Machine-learning estimates, not calculations

| crystal | functional | remark | work of separation [J m-2] |
|---|---|---|---|
| film of CsCl-type HoRh(110) on cubic Rb2TeCl6(110) | estimated r2SCAN+rVV10 | this method failed a lab check: work of separation | 1.8 |
| film of cubic ZrOS(100) on cubic SrTiO3(110) | estimated r2SCAN+rVV10 | - | 1.8 |
| film of monoclinic Nb6C5(11-1) on cubic HfW2(111) | estimated r2SCAN+rVV10 | - | 4.4 |
| film of fcc Cu(100) on orthorhombic NaAlF4(010) | estimated r2SCAN+rVV10 | this method failed a lab check: work of separation | 0.3 |